| crystal | space group | method | lowest plasma frequency [eV] |
|---|---|---|---|
| Al4 Cl1 La1 Mo1 Si1 | #194 | ML-r²SCAN | 1.77 |
| Th6Sb3O2 | I4/mmm | ML-r2SCAN+rVV10 | 1.72 |
| Sc2Mn4Si5 | Ibam | ML-r²SCAN | 1.10 |
| BaTeAu2 | P4/mmm | ML-r²SCAN | 2.63 |
| Mg4Ag4Ga3 | C2/m | ML-r²SCAN | 4.84 |
| Ba2MnPd3Ga4 | P-4m2 | ML-r²SCAN | 2.15 |
| Al4 La2 Ni3 Ru1 Sc1 | #10 | ML-r²SCAN | 2.37 |
| Cr1 S2 Se2 Ta1 | #1 | ML-r2SCAN+rVV10 | 0.25 |
| Ni3 Rh3 Te8 Ti2 | #71 | ML-r²SCAN | 1.53 |
| Ga1 Pd14 Sc1 | #123 | ML-r²SCAN | 3.65 |
| LaPd6Zn | P4/mmm | ML-r²SCAN | 3.24 |
| In5 Pt3 Sn1 | #15 | ML-r²SCAN | 5.80 |
| LaCaPd4In2 | C2/m | ML-r²SCAN | 3.39 |
| La3In2Al4 | C2/m | ML-r²SCAN | 2.89 |
| Co1 Pd3 V2 | #65 | ML-r²SCAN | 2.69 |
| Ge1 Hf7 | #139 | ML-r²SCAN | 2.80 |